ML-r2SCAN+rVV10 gives amorphous Ba80Zr20 oxide (remark: a learned potential made the glass) a Young's modulus (Y) of 45.0 GPa. ML-r2SCAN+rVV10 predicts that a-Zr0.52Si0.48O2 (remark: a learned potential made the glass) has a Young's modulus (Y) of 92 GPa. ML-r2SCAN+rVV10 gives amorphous As45Ga35Au20 oxide (remark: a learned potential made the glass) a Young's modulus (Y) of 57 GPa. ML-r2SCAN+rVV10 gives a-B12Nb33Si55 (density 2.149 g/cm³) (remark: a learned potential made the glass) a Young's modulus (Y) of 152 GPa.